Estimates, from a fitted model

For each compound: ML-estimated bulk modulus B [gigapascals]; ML-estimated Vickers hardness H_V [gigapascals]; ML-estimated volume per atom [Å³/atom]; ML-estimated thermal conductivity [W m⁻¹ K⁻¹]
Y0.1Cu2Pt0.9 intermetallic, 175 5.4 13.42 59
Sr3F3SbS3, 47.0 2.24 21.2 1.15
Sc0.33Sn0.3F3.67 (scandium tin fluoride), 15.2 1.62 15.02 1.49
SrSi2O5 [P-1, triclinic], 102 7.7 12.31 2.85
Te0.65Se0.35, 19.9 0.92 30.5 1.57
GeCu2Se4, 47.6 2.09 22.0 2.77
Ta0.66N0.34B, 329 26.5 9.35 37.5
Fe2Rh4Se9 (iron rhodium selenide), 84 3.30 18.26 2.13